Cd0.1875Mg0.8125S0.5Te0.5/GaP0.125Sb0.875 on InP(110) / ML-HSE06 + SOC (remark: this method failed a lab check) / CBO (second layer − the first layer) -0.21 eV
CdS0.625Se0.1875Te0.1875/In0.25Al0.6875Ga0.0625As0.375P0.625 on InP(110) / ML-HSE06 + SOC (remark: this method failed a lab check) / CBO (second layer − the first layer) 0.65 eV
AlAs₀.₇₅P₀.₁₂₅Sb₀.₁₂₅/In₀.₈₇₅Al₀.₁₂₅As, coherently strained to (110)-oriented In₀.₉₃₇₅Al₀.₀₆₂₅As / ML-HSE06 + SOC (remark: this method failed a lab check) / CBO (second layer − the first layer) -0.59 eV
In0.375Ga0.625P/Ge on GaAs(001) / ML-HSE06 + SOC (remark: this method failed a lab check) / CBO (second layer − the first layer) -0.24 eV